ML-DFT (r2SCAN) gives the (110) surface of Ag2MgGeSe4 (I-4) (from the bulk band edges) an IP of 6.02 eV.